Neural-network predictions for real and hypothetical materials (not first-principles results).

compound  space group  functional  result
Lu2Mg3O6  Fddd  ML-DFT-r2SCAN  hole effective mass 2.1 m_0
Sc2AlSbSe6  I-42m  ML-DFT-r2SCAN  hole effective mass 1.1 m_0
Sr3Ca4Cu4RhF24  P-1  ML-DFT-r2SCAN  hole effective mass 29 m_0
KPaN2  R-3m  ML-DFT-r2SCAN  hole effective mass 1.3 m_0
Al4As2Se3  P4_2/mcm  ML-r2SCAN+rVV10  hole effective mass 0.9 m_0
C12H17NO5S  P-1  ML-r2SCAN+rVV10  hole effective mass 11 m_0
La3BiO6  Ia-3  ML-r2SCAN+U  hole effective mass 2.9 m_0
B5H11  P2_1/c  ML-r2SCAN+rVV10  hole effective mass 5 m_0
Rb3TaO4  I-42m  ML-DFT-r2SCAN  hole effective mass 6 m_0
Cs4K3TlSe4  C2/m  ML-r2SCAN+rVV10  hole effective mass 7 m_0
K2Rb3Na6LiH12  R3c  ML-DFT-r2SCAN  hole effective mass 3 m_0
Rb2AsF7  C2/c  ML-DFT-r2SCAN  hole effective mass 23 m_0
Nd2Ho3Tl5S10  R-3m  ML-r2SCAN+rVV10  hole effective mass 0.4 m_0
Na3Mg4TaSO7  C2/c  ML-DFT-r2SCAN  hole effective mass 2.4 m_0
AlB3AsP3  I-42d  ML-HSE06 with spin-orbit coupling where it matters, averaged at 300 K, over all directions  HSE06 mean hole effective mass mh* 0.4 m_0
Sr2CoPdO5  Cmc2_1  ML-r2SCAN+U  hole effective mass 6 m_0
Ca10AlTi8TaGe10O50  P-1  ML-DFT-r2SCAN  hole effective mass 6 m_0
ScAgO2  R-3m  ML-DFT-r2SCAN  hole effective mass 1.3 m_0
C10H9Cl2Br3O5  P-1  ML-r2SCAN+rVV10  hole effective mass 7 m_0
Ac2Pt2O7  P3m1  ML-DFT-r2SCAN  hole effective mass 3 m_0
Rb2Ta2SnPbS8  P2_1/m  ML-r2SCAN+rVV10  hole effective mass 1.7 m_0
C10H13CsO2S2  P-1  ML-r2SCAN+rVV10  hole effective mass 9 m_0
AlB15Se16  Cm  ML-DFT-r2SCAN  hole effective mass 0.9 m_0
Eu2Nb2O7  C2/m  ML-DFT-r2SCAN  hole effective mass 22 m_0